| formula | symmetry | functional | width of hyperbolic range [eV] |
|---|---|---|---|
| MoSc2B2 | No. 65 | ML-r²SCAN | 0.00 |
| Cu5ZnMg10 | No. 97 | ML-r²SCAN | 0.00 |
| FeHf4Y5 | No. 123 | ML-r²SCAN | 0.00 |
| ZnGe5Sn | No. 123 | ML-r²SCAN | 0.00 |
| La2Sb3Sn2 | No. 12 | ML-r²SCAN | 0.00 |
| ordered Sc3PSe0.5S1.5 | No. 12 | ML-r²SCAN | 0.00 |
| Ge6GaSe3Sn2 | C2/m | ML-r²SCAN | 0.04 |
| In3PdLa | No. 107 | ML-r²SCAN | 0.00 |
| Ir3Bi8Ni2In3Sc4Ba4 | No. 123 | ML-r2SCAN+rVV10 | 0.00 |
| AlZn9Sb6Au | No. 191 | ML-r²SCAN | 0.00 |
| Y2Rh3Cu | P63/mmc | ML-r²SCAN | 0.00 |
| Hf12Nb2Ir5Au5 | Immm | ML-r²SCAN | 0.00 |